Estimated by a model fitted to DFT

1. I-42d AgAlTe2(110) covered by P6_3/mmc Mg(10-11): ML-r²SCAN+rVV10 (remark: this method failed a lab check: work of separation) interfacial work of separation 0.86 J/m^2
2. P-42_1m BaS3(001) covered by Pm-3m YbPd(110): ML-r²SCAN+rVV10 (remark: this method failed a lab check: work of separation) interfacial work of separation 2.56 J/m^2
3. R-3m Bi2Se3(0001) covered by Pm-3m LaAlO3(110): ML-r²SCAN+rVV10 interfacial work of separation 0.32 J/m^2
4. C2/m ZnV2O6(001) covered by Cmc2_1 BaMgF4(010): ML-r²SCAN+rVV10 interfacial work of separation 0.57 J/m^2
5. P-3m1 MgAl2C2(10-11) covered by Fm-3m ZrC(100): ML-r²SCAN+rVV10 (remark: this method failed a lab check: work of separation) interfacial work of separation 2.28 J/m^2
6. Pnma LaGaO3(100) covered by Pm-3m VIr3(110): ML-r²SCAN+rVV10 (remark: this method failed a lab check: work of separation) interfacial work of separation 2.81 J/m^2
7. P4/nmm BaZrN2(001) covered by C2/m Al2O3(100): ML-r²SCAN+rVV10 interfacial work of separation 0.68 J/m^2
8. Pm-3m ZrRh3(110) covered by P-3m1 Sb2Te(0001): ML-r²SCAN+rVV10 interfacial work of separation 2.94 J/m^2
9. Pnma Sr3SiO(010) covered by Fm-3m KI(100): ML-r²SCAN+rVV10 interfacial work of separation 0.47 J/m^2
10. P6_3mc ZnS(10-10) [4H polytype] covered by Cmcm LaRh(010): ML-r²SCAN+rVV10 (remark: this method failed a lab check: work of separation) interfacial work of separation 1.42 J/m^2
11. Pm-3m LaCd(111) on P-3m1 PtSe2(0001): ML-r²SCAN+rVV10 interfacial work of separation 2.34 J/m^2
12. R-3c Ni3C(01-12) covered by P6_3mc Ru7B3(10-10): ML-r²SCAN+rVV10 interfacial work of separation 4.87 J/m^2
13. P2_1/c La2SiO5(100) covered by Pm-3m HoTl(110): ML-r²SCAN+rVV10 (remark: this method failed a lab check: work of separation) interfacial work of separation 1.31 J/m^2
14. I4/mmm NbPd3(001) covered by Pm-3m NdZn(100): ML-r²SCAN+rVV10 interfacial work of separation 3.56 J/m^2
15. P-6m2 TaN(11-20) covered by P6_3/mmc V2GaC(0001): ML-r²SCAN+rVV10 interfacial work of separation 4.85 J/m^2
16. Cd(0001) on a LiCl(110) substrate: ML-r²SCAN+rVV10 (remark: this method failed a lab check: a work of adhesion's change between two substrates) interfacial work of separation 0.33 J/m^2
17. Fm-3m Rb2SnCl6(110) on F-43m CdS(110): ML-r²SCAN+rVV10 interfacial work of separation 0.22 J/m^2
18. Im-3m Nb(100) on Pnma Pt2Ge3(001): ML-r²SCAN+rVV10 interfacial work of separation 3.91 J/m^2
19. P4/mmm TiAl(001) covered by I4/mmm WSi2(110): ML-r²SCAN+rVV10 interfacial work of separation 4.96 J/m^2
20. P2_1/c BaO2H2(001) covered by Fm-3m Au(111): ML-r²SCAN+rVV10 (remark: this method failed a lab check: work of separation) interfacial work of separation 0.57 J/m^2
21. I4/mmm Pt2Si(112) on R-3m Y2C(0001): ML-r²SCAN+rVV10 interfacial work of separation 3.48 J/m^2
22. La(001) on MgAl2O4(001) (spinel structure): ML-r²SCAN+rVV10 (remark: this method failed a lab check: a work of adhesion's change between two substrates) interfacial work of separation 0.72 J/m^2
23. Pm-3m Cu3Au(100) covered by Pnma IrGe(011): ML-r²SCAN+rVV10 interfacial work of separation 3.01 J/m^2
24. Fd-3m YRh2(100) on Pm-3n Nb3Te(111): ML-r²SCAN+rVV10 interfacial work of separation 3.92 J/m^2